monolayer GaS/TiN(110) by ML-r2SCAN+rVV10 → unrelaxed work of separation 1.87 J/m²
monolayer α-In₂Se₃ (octahedral In down)/CoSi₂(111) by ML-r2SCAN+rVV10 → unrelaxed work of separation 1.21 J/m²
monolayer PbI₂/Mg(0001) by ML-r2SCAN+rVV10 → unrelaxed work of separation 0.19 J/m²
monolayer WSSe (S side down) on PtTe by ML-r2SCAN+rVV10 → unrelaxed work of separation 0.33 J/m²